Every entry in this file is a machine-learned estimate of what the listed functional would return, not a calculated or measured result. Some random noise has been added.

The short answer is that the ML-estimated r²SCAN+rVV10 separation energy per unit area (after relaxation, impurity kept on the side that minimizes the energy) for the NiAl (110)/baddeleyite-structured HfO2 (111) interface after the addition of 13.0 boron atoms per square nanometre (remark: this method failed a lab check: a work of adhesion's change between two substrates) is 1.3 J m⁻².
Based on ML-estimated r²SCAN, the relaxed film-substrate work of separation for Ir (111) in contact with RuO2 (101) across an interface containing sulfur at 1/2 monolayer coverage (remark: not checked against measurements) is estimated at 0.0 J m⁻².
Within ML-estimated r²SCAN+rVV10, the work of separation (relaxed separated slabs minus the joined interface, per unit area, with the impurity on its preferred side) for MgAl2O4 (001) covered first with 7.7 nitrogen atoms per square nanometre and then with Ta (110) (remark: this method failed a lab check: a work of adhesion's change between two substrates) comes to 0.9 J m⁻².
The work of separation (relaxed separated slabs minus the joined interface, per unit area, with the impurity on its preferred side) obtained with ML-estimated r²SCAN for RuAl (110) deposited over a sheet density of 1.2e15 hydrogen atoms per cm² on YF3 (111) (remark: not checked against measurements) is 0.51 J m⁻².
The impurity-modified work of separation obtained with ML-estimated r²SCAN for the Cr (110)/NbO (110) stack with hydrogen at 0.83 monolayer coverage between the layers (remark: not checked against measurements) is 2.6 J m⁻².
This section concerns the Ca (001)/β-gallia-structured Ga2O3 (100) interface with titanium at 8.0 atoms per nm² (remark: not checked against measurements), whose work of separation in ML-estimated r²SCAN is about 1.74 J m⁻².
ML-estimated r²SCAN | the K (110)-on-TiAl-terminated Ti3AlC (001) interface carrying boron at 1.14 monolayer coverage (remark: not checked against measurements) | work of separation (relaxed separated slabs minus the joined interface, per unit area, with the impurity on its preferred side) | about 0.9 J m⁻²
The ML-estimated r²SCAN+rVV10 data give the relaxed work of separation (impurity left on the energetically preferred surface) for the Ag (111)/baddeleyite-structured HfO2 (111) stack with carbon at a coverage of 0.71 ML between the layers (remark: this method failed a lab check: a work of adhesion's change between two substrates) as about 0.78 J m⁻².
In the ML-estimated r²SCAN+rVV10 description of the Fe (110)/Sn-terminated Zr2SnC (0001) interface after the addition of 1.2e15 atoms/cm² of manganese (remark: this method has passed no lab check, and failed one on pairs that react), the interfacial work of separation is 3.6 J m⁻².
The short answer is that the ML-estimated r²SCAN+rVV10 work of separation after relaxation for the CoAl (110)/Hf-terminated HfB2 (0001) interface after the addition of 4.7e14 boron atoms per square centimetre (remark: this method has passed no lab check, and failed one on pairs that react) is about 4.9 J m⁻².
For the work of separation for Na (110) on Ti-terminated Ti5Si3 (10-11) with 8.2 atoms of carbon per square nanometre between them (remark: this method has passed no lab check, and failed one on pairs that react), the ML-estimated r²SCAN+rVV10 value is about 1.0 J m⁻².
Our ML-estimated r²SCAN+rVV10 estimate of the relaxed work of separation (cost per unit area of detaching the film, with the impurity on the more favourable face) for Al (001) in contact with HfSi2 (111) across an interface containing chlorine impurities at 3.9e14 cm⁻² (remark: this method has passed no lab check, and failed one on pairs that react) is 0.9 J m⁻².
In ML-estimated r²SCAN+rVV10, the relaxed separation work associated with the Bi (0001)/Ti2N (111) interface after the addition of sulfur at a dose of 1.2e15 cm^-2 (remark: this method has passed no lab check, and failed one on pairs that react) is 0.3 J m⁻².
For the Cu (111)/Sr-terminated SrMoO3 (001) stack with hydrogen impurities at 3.8e14 cm⁻² between the layers (remark: this method has passed no lab check, and failed one on pairs that react), the interfacial work of separation (both surfaces relaxed, impurity retained by the one that binds it more strongly) at the ML-estimated r²SCAN+rVV10 level of theory is 1.4 J m⁻².
We consider the Al (001)/Mo2C (110) interface after the addition of aluminum at 8.4 atoms per nm² (remark: this method has passed no lab check, and failed one on pairs that react), for which the ML-estimated r²SCAN+rVV10 impurity-modified work of separation is 2.1 J m⁻².
Property: relaxed interfacial work of separation; system: the Pb (001)/N-terminated Ti3AlN (001) interface with chlorine at a coverage of 0.55 ML (remark: this method has passed no lab check, and failed one on pairs that react); ML-estimated r²SCAN+rVV10 value: about 0.4 J m⁻².
Q: What is the ML-estimated r²SCAN+rVV10 work of adhesion (energy per area to part the interface into relaxed surfaces, leaving the impurity where the energy is lower) for the Rh (001)-on-LaPO4 (010) interface carrying 12.8 atoms/nm² of chromium (remark: this method failed a lab check: a work of adhesion's change between two substrates)? A: 1.45 J m⁻².
